Machine-learning estimates for materials that may not exist:

Crystal	Method	Remark	Electron barrier [eV]
ZrC contact on H-terminated diamond(110)	ML-r2SCAN with HSE06 band edges	this method failed a lab check	4.68
Ni2Si contact on SiGe(001)	ML-r2SCAN with HSE06 band edges	this method failed a lab check	0.71
ScB2 contact on Si(001), with In segregated at the interface	ML-r2SCAN with HSE06 band edges	this method failed a lab check	0.37
HfSi contact on AlN(0001)	ML-r2SCAN with HSE06 band edges	this method failed a lab check	2.54
NiSi contact on AlN(0001)	ML-r2SCAN with HSE06 band edges	this method failed a lab check	2.67
ZrPd3 contact on CdS(0001)	ML-r2SCAN with HSE06 band edges	this method failed a lab check	-0.02
MgB2 on SiGe(001)	ML-r2SCAN with HSE06 band edges	this method failed a lab check	0.56
Ir contact on 6H-SiC(0001)	ML-r2SCAN with HSE06 band edges	this method failed a lab check	1.98
Nb3Ga contact on GaAs(001)	ML-r2SCAN with HSE06 band edges	this method failed a lab check	0.61
ZrBi contact on Si(111), with Pt segregated at the interface	ML-r2SCAN with HSE06 band edges	this method failed a lab check	0.38
Ti2N contact on AlSb(001)	ML-r2SCAN with HSE06 band edges	this method failed a lab check	1.03
Au3Cu contact on Cd2SeTe(001)	ML-r2SCAN with HSE06 band edges	this method failed a lab check	0.13
YB12 contact on 6H-SiC(000-1)	ML-r2SCAN with HSE06 band edges	this method failed a lab check	1.77
ScB12 contact on 6H-SiC(000-1)	ML-r2SCAN with HSE06 band edges	this method failed a lab check	1.68
LaSe contact on diamond(111)	ML-r2SCAN with HSE06 band edges	this method failed a lab check	3.91
Yb contact on 4H-SiC(0001)	ML-r2SCAN with HSE06 band edges	this method failed a lab check	1.23
Pt contact on SiGe(110)	ML-r2SCAN with HSE06 band edges	this method failed a lab check	0.83
TaRh3 on Si(111), with segregated As	ML-r2SCAN with HSE06 band edges	this method failed a lab check	0.57
Zr5Pb3 on GaN(0001)	ML-r2SCAN with HSE06 band edges	this method failed a lab check	0.51
RhSi contact on AlGaN2(000-1)	ML-r2SCAN with HSE06 band edges	this method failed a lab check	1.53
Ca2In contact on InAlAs2(110)	ML-r2SCAN with HSE06 band edges	this method failed a lab check	0.29
Zr2Rh contact on In2AsP(110)	ML-r2SCAN with HSE06 band edges	this method failed a lab check	-0.12
TiGa3 contact on BP(001)	ML-r2SCAN with HSE06 band edges	this method failed a lab check	0.98
PtSb on H-terminated diamond(001)	ML-r2SCAN with HSE06 band edges	this method failed a lab check	4.91